We used a machine-learned model to estimate what the named method would give for every value below; these are not calculations or measurements. Some random noise has been added.

In ML-predicted r2SCAN+rVV10, the interfacial work of separation associated with the Cu(001)/V-ended 211 MAX-type V2AlC(0001) junction incorporating C at 5.0 atoms per nm² (remark: this method has passed no lab check, and failed one on pairs that react) is about 4.02 J/m2.
The ML-predicted r2SCAN number for the work of separation after relaxation of a layer of Au(001) on a substrate of LiTaO3(10-10) (lithium niobate structure) with 2.8e14 B atoms per square centimetre sandwiched between them (remark: not checked against measurements) is 0.62 J/m².
This section concerns Tl(0001) in contact with Fe2P-type Pd2Si(0001) across an interface containing 8.3 atoms/nm² of B (remark: not checked against measurements), whose work of separation (relaxed separated slabs minus the joined interface, per unit area, with the impurity on its preferred side) in ML-predicted r2SCAN is 1.1 J/m2.
Here the impurity-modified work of separation for Ag(001) on ζ-Fe2N-type Mo2C(111) with 2.0e14 S atoms per square centimetre between them (remark: this method has passed no lab check, and failed one on pairs that react) is given by ML-predicted r2SCAN+rVV10 as 2.01 J/m2.
With the ML-predicted r2SCAN+rVV10 functional, the work of separation (relaxed separated slabs minus the joined interface, per unit area, with the impurity on its preferred side) for Cu(111) on corundum-type Al2O3(11-20) with Cl at 3.7 atoms per nm² between them (remark: this method failed a lab check: a work of adhesion's change between two substrates) works out to 0.5 J/m2.
For the interface between Cr(110) and PbWO4(101) (scheelite structure) containing O impurities at 1.0e15 cm⁻² (remark: this method failed a lab check: a work of adhesion's change between two substrates), we find the ML-predicted r2SCAN+rVV10 relaxed adhesion energy (work per area to split the interface, minimized over which surface keeps the impurity) to be 0.6 J/m².
With the ML-predicted r2SCAN+rVV10 functional, the relaxed adhesion energy (work per area to split the interface, minimized over which surface keeps the impurity) for the Pt(001)/LiNbO3(11-20) (lithium niobate structure) boundary decorated with 7.3e14 atoms/cm² of Zr (remark: this method failed a lab check: a work of adhesion's change between two substrates) works out to 2.4 J/m2.
For the Ag(111)/Ta-ended ε-TaN-type TaN(0001) interface after the addition of 5.4e14 atoms/cm² of Mg (remark: not checked against measurements), ML-predicted r2SCAN gives the work of adhesion (energy per area to part the interface into relaxed surfaces, leaving the impurity where the energy is lower) as about 2.19 J/m².
The value we adopt for the ML-predicted r2SCAN+rVV10 impurity-modified work of separation of an interface holding 6.1 atoms/nm² of S between Ag(001) and IrO2(101) (rutile structure) (remark: this method has passed no lab check, and failed one on pairs that react) is 1.4 J/m².
The predicted separation energy per unit area (after relaxation, impurity kept on the side that minimizes the energy) for the Ag(111)/B-ended aluminium diboride-type VB2(0001) stack with 7.4e14 C atoms per square centimetre between the layers (remark: this method has passed no lab check, and failed one on pairs that react), using ML-predicted r2SCAN+rVV10, is about 1.0 J/m2.
